Estimates for ideal, clean interfaces

| Crystal | Functional | Remark | Work of separation [J/m²] |
|---|---|---|---|
| I4/mmm Gd2BiO2(001) on I-42d CuPN2(101) | ML-estimated r2SCAN+rVV10 | this method failed a lab check: work of separation | 3.08 |